Estimated by a model fitted to DFT

When cubic silver bromide (100) grown on orthorhombic Na3AgO2 (110) is calculated with ML-estimated r2SCAN+rVV10, the ideal work of separation (W_sep) is 0.91 J/m². When Cmcm ZrSi2(021) on P4/mmm FePt(101) is calculated with ML-estimated r2SCAN+rVV10, the ideal work of separation (W_sep) is 3.32 J/m². We ran ML-estimated r2SCAN+rVV10 on hexagonal LaCu2 (10-11) grown on cubic beryllium telluride (111)B (remark: this method failed a lab check: work of separation) and found that its ideal work of separation (W_sep) is 1.45 J/m². We ran ML-estimated r2SCAN+rVV10 on monoclinic niobium triselenide (10-1) grown on tetragonal Ba2ZnN2 (110) (remark: this method failed a lab check: work of separation) and found that its ideal work of separation (W_sep) is 0.66 J/m². When hexagonal vanadium diboride (10-12) grown on tetragonal magnesium antimonate (001) is calculated with ML-estimated r2SCAN+rVV10 (remark: this method failed a lab check: work of separation), the ideal work of separation (W_sep) is 3.56 J/m². When Ba(110) on TaSi2(10−11) (C40 structure) is calculated with ML-estimated r2SCAN+rVV10 (remark: this method has passed no lab check, and failed one on pairs that react), the separation work is 1.99 J/m². When Ga(010) on O-ended PdCoO2(0001) (delafossite structure) is calculated with ML-estimated r2SCAN+rVV10 (remark: this method has passed no lab check, and failed one on pairs that react), the separation work is 3.21 J/m². When nickel monoaluminide (110)/molybdenum dioxide (100) (tugarinovite structure) is calculated with ML-estimated r2SCAN+rVV10 (remark: this method has passed no lab check, and failed one on pairs that react), the separation work is 1.81 J/m². We ran ML-estimated r2SCAN+rVV10 on P63/mmc Hf3Al3C5(0001) on F-43m ZnSe(100) (remark: this method failed a lab check: work of separation) and found that its ideal work of separation (W_sep) is 1.64 J/m². We ran ML-estimated r2SCAN+rVV10 on orthorhombic nickel monosilicide (111) grown on orthorhombic calcium chloride (100) (remark: this method failed a lab check: work of separation) and found that its ideal work of separation (W_sep) is 0.51 J/m². When hexagonal zirconium (10-11) grown on cubic scandium trialuminide (110) is calculated with ML-estimated r2SCAN+rVV10, the ideal work of separation (W_sep) is 3.37 J/m². When orthorhombic molybdenum diphosphide (010) grown on rhombohedral cadmium cyanamide (11-20) is calculated with ML-estimated r2SCAN+rVV10 (remark: this method failed a lab check: work of separation), the ideal work of separation (W_sep) is 0.64 J/m². We ran ML-estimated r2SCAN+rVV10 on rhombohedral Ba3As2O8 (0001) grown on orthorhombic ScAlN2 (100) [wurtzite (11-20)] and found that its ideal work of separation (W_sep) is 0.93 J/m². When trigonal ditantalum nitride (11-2-1) grown on indium monoselenide (0001) (P6_3/mmc) is calculated with ML-estimated r2SCAN+rVV10 (remark: this method failed a lab check: work of separation), the ideal work of separation (W_sep) is 1.56 J/m². We ran ML-estimated r2SCAN+rVV10 on orthorhombic trinickel boride (010) grown on cubic barium zirconate (100) (remark: this method failed a lab check: work of separation) and found that its ideal work of separation (W_sep) is 2.29 J/m². When trigonal germanium dioxide (10-10) grown on rhombohedral barium orthovanadate (0001) is calculated with ML-estimated r2SCAN+rVV10, the ideal work of separation (W_sep) is 0.72 J/m². When trigonal neodymium oxyselenide (0001) grown on hexagonal InGaO3 (0001) is calculated with ML-estimated r2SCAN+rVV10, the ideal work of separation (W_sep) is 1.23 J/m². When cubic calcium (110) grown on hexagonal lithium peroxide (11-20) is calculated with ML-estimated r2SCAN+rVV10 (remark: this method failed a lab check: work of separation), the ideal work of separation (W_sep) is 3.8 J/m². We ran ML-estimated r2SCAN+rVV10 on orthorhombic platinum digermanide (010) grown on monoclinic tricalcium tungstate (001) (remark: this method failed a lab check: work of separation) and found that its ideal work of separation (W_sep) is 1.37 J/m². We ran ML-estimated r2SCAN+rVV10 on Immm Nb3B4(001) on P6/mmm AlB2(0001) and found that its ideal work of separation (W_sep) is 4.76 J/m². When Fd-3m YNi2(111) on Pm-3m RuAl(111) is calculated with ML-estimated r2SCAN+rVV10, the ideal work of separation (W_sep) is 4.19 J/m². When monoclinic Co2Al9 (101) grown on tetragonal zirconia (101) is calculated with ML-estimated r2SCAN+rVV10 (remark: this method failed a lab check: work of separation), the ideal work of separation (W_sep) is 1.61 J/m². We ran ML-estimated r2SCAN+rVV10 on hexagonal strontium (0001) grown on orthorhombic TaNi3 (010) and found that its ideal work of separation (W_sep) is 2.58 J/m². When P4/mmm TaRu(101) on Pnma Ir2Si(100) is calculated with ML-estimated r2SCAN+rVV10, the ideal work of separation (W_sep) is 5.07 J/m².